{"formula": "orthorhombic Ta₃IrAs", "sg": "Cmcm", "xc": "ML-r2SCAN", "reflectance at 450 nm [%]": 51.3}
{"formula": "monoclinic Sc₃VCu₂O₆", "sg": "P2₁", "xc": "ML-r2SCAN+U+rVV10", "FM stabilisation energy against the most favourable competing order [meV per magnetic atom]": -35}
{"formula": "Be2SiO4", "sg": "P21/m", "xc": "ML-r2SCAN", "phonon free energy at 1000 K [meV atom⁻¹]": -63}
{"formula": "monoclinic Sr₂MgSbO₆", "sg": "P2₁/c", "xc": "ML-r2SCAN", "phonon free energy at 50 K [meV atom⁻¹]": 54.9}